Estimates, from a fitted model

# ML-estimated work function [electronvolts]; ML-estimated θ_D [K]
Ni7Ge | 4.95 429
AlSiTe | 5.04 248
Co5Al6 | 4.52 607
Ti0.99Cr0.01Ni12 (I4/mmm, no. 139) | 5.00 456
La0.73Sr0.27B6 | 2.51 777
GdO6 | 5.27 263
BiAg3Se3 | 5.06 127
GeGa | 4.45 291